Please note that all values here are machine-learned estimates of the indicated method's results, not actual calculations or measurements. Some random noise has been added.

This section concerns a defect pair of a Mn substitutional on Ge and Ru in an interstitial position in rutile germania, whose complex binding energy for neutral defects (positive if bound) in ML-predicted HSE06 is 3.8 eV.
We consider a nearest-neighbor V$_\text{Si}$–As$_\text{Zr}$ pair in zircon-type ZrSiO$_{4}$, for which the ML-predicted HSE06 binding energy E$_{b}$ (neutral pair from neutral constituents, positive means attraction) is 5.2 eV.
Q: What is the ML-predicted HSE06 pairing energy (positive if bound) for neutral defects for a defect pair of a substitutional Ba impurity at the Al site and N at an interstitial site in θ-aluminum oxide (#12)? A: about 1.6 eV.
For the complex formed by interstitial lithium and interstitial nickel (Li_i–Ni_i) in h-BN (P6_3/mmc), we find the ML-predicted HSE06 complex binding energy for neutral defects (> 0 is attractive) to be about 2.1 eV.
Here the pair binding energy (neutral defects, isolated defects minus complex) for zirconium-site manganese adjacent to zirconium-site barium in monoclinic zirconia is given by ML-predicted HSE06 as 1.8 eV.
The short answer is that the ML-predicted HSE06 association energy for neutral pair from neutral constituents (energy released on pairing) for a defect pair of oxygen-site phosphorus and an oxygen vacancy in cubic scandium oxide is 4.1 eV.
The ML-predicted HSE06 number for the pairing energy (neutral pair from neutral constituents, energy cost of separating the pair) of a pair made of a Na interstitial and an Ag interstitial (Na<sub>i</sub>–Ag<sub>i</sub>) in 2H-WSe<sub>2</sub> (P6<sub>3</sub>/mmc) is about 0.8 eV.
The value we adopt for the ML-predicted HSE06 pair binding energy (neutral pair from neutral constituents, energy cost of separating the pair) of chlorine on the oxygen site next to tantalum in an interstitial position (Cl_O–Ta_i) in α-quartz germanium(IV) oxide (P3121) is -1.4 eV.
Within the ML-predicted HSE06 approximation, the pairing energy for neutral pair from neutral constituents (energy cost of separating the pair) for the Pd_i–Au_i complex in AlN takes the value about 3.6 eV.
